Machine-learning estimates, not calculations

At the estimated HSE06 level, one Ti atom in place of a host Hf atom directly beside one Hf atom in an interstitial position in m-HfO2 shows a binding energy for all-neutral constituents of 2.66 eV.
At the ML-predicted r2SCAN level, Re substituting Al and migrating via a Al vacancy in the -3 charge state in Al2O3 (θ-phase) shows a migration barrier of 3.05 eV.